A fitted model's guesses for real and hypothetical materials.

When Hf6Mn3CuPd6Rh (R3m) is calculated with ML-r2SCAN, the plasma frequency is 2.57 eV.